Output of a DFT surrogate for possibly hypothetical materials (not simulated directly)

When Ti₂In₅ on GaN(000-1) is calculated with ML-r²SCAN with HSE06 band edges (remark: this method failed a lab check), the n-type SBH is 0.89 eV.